Machine-learning estimates for known or invented materials (not first-principles results)

At the ML-r2SCAN meta-GGA level, AlAsO$_4$ in I$\bar{4}$ (temperature: 300) shows a mean lattice thermal conductivity with one isotope of each element at 300 K by the Boltzmann equation in r2SCAN of 7.6 W/(m K). At the ML-r2SCAN meta-GGA level, the (11-1) surface of Cs2C12Te3 in P2/m shows a work function of 3.51 eV. According to ML-r2SCAN meta-GGA, Cr at infinite dilution in Hf in Im$\bar{3}$m has a heat of solution from its element of 0.64 eV. According to ML-r2SCAN meta-GGA, a film of VNi$_2$Ga on O-terminated diamond (001) has an interface energy of -2.63 J/m².